compound; space group; theory; result
BCoMo; #69; ML-r2SCAN; unscreened plasma frequency 2.72 eV
InPt2Se3; #164; ML-r2SCAN; unscreened plasma frequency 2.36 eV
B2CrOs2; #123; ML-r2SCAN; unscreened plasma frequency 4.09 eV
Ag3Ba2Ga; #69; ML-r2SCAN; unscreened plasma frequency 3.15 eV
IrLaRu2Si2; #65; ML-r2SCAN; unscreened plasma frequency 4.51 eV
Au3GaRh4; #47; ML-r2SCAN; unscreened plasma frequency 4.67 eV
BaCu3Zn9; #12; ML-r2SCAN; unscreened plasma frequency 4.93 eV
LaNiPtY; #38; ML-r2SCAN; unscreened plasma frequency 4.23 eV
GeHfSn; #62; ML-r2SCAN; unscreened plasma frequency 3.09 eV
GeNb2O5; P1; ML-r2SCAN; unscreened plasma frequency 1.21 eV
Cu2Ga3La; #191; ML-r2SCAN; unscreened plasma frequency 5.29 eV
Cu2LaPd4; #139; ML-r2SCAN; unscreened plasma frequency 3.96 eV
FeIn3; #136; ML-r2SCAN; unscreened plasma frequency 2.03 eV
Co2Th5V2; #107; ML-r2SCAN; unscreened plasma frequency 2.61 eV
InNi4Y; #216; ML-r2SCAN; unscreened plasma frequency 3.20 eV
In2Mg6Y; #191; ML-r2SCAN; unscreened plasma frequency 5.06 eV
In3La12Y; #71; ML-r2SCAN; unscreened plasma frequency 2.48 eV
Fe3NiZr2; #212; ML-r2SCAN; unscreened plasma frequency 2.59 eV
RhVZn2; #225; ML-r2SCAN; unscreened plasma frequency 2.40 eV
ThCo4Ga; Cccm; ML-r2SCAN; unscreened plasma frequency 3.05 eV
Al5BaCuNi; #44; ML-r2SCAN; unscreened plasma frequency 4.76 eV
Co3Rh2Ga8; Cmmm; ML-r2SCAN; unscreened plasma frequency 4.13 eV
BaGeHf2P4; #121; ML-r²SCAN+rVV10; unscreened plasma frequency 3.01 eV
Cr5Pd6Si; #10; ML-r2SCAN; unscreened plasma frequency 2.20 eV
Ca5Ir6O18; Im-3; ML-r2SCAN; unscreened plasma frequency 0.89 eV
IrMgO4; #14; ML-r2SCAN; unscreened plasma frequency 0.62 eV
Au21Ga4Pt3SSc; #2; ML-r2SCAN; unscreened plasma frequency 4.24 eV
Sc5CoCa4; Amm2; ML-r2SCAN; unscreened plasma frequency 1.70 eV
GaReV6; #20; ML-r2SCAN; r2SCAN plasma frequency 2.75 eV
GeMnTi6; #166; ML-r2SCAN; unscreened plasma frequency 2.22 eV
BaO3W; #221; ML-r²SCAN+U; unscreened plasma frequency 3.83 eV
Ga3B20N16; P-3; ML-r2SCAN; unscreened plasma frequency 3.10 eV